Estimates, from a fitted model

ML-estimated elastic constant C11 [GPa]:
Dy0.6V0.4 = 76
KNiI3 = 29
Pd2C = 220
H2Mn0.03O2Zn0.97 = 63
Sm0.25Ba0.75 = 18
KNaSeO4 (space group P63) = 58
PbP2O7 = 110
molybdenum monocarbide = 618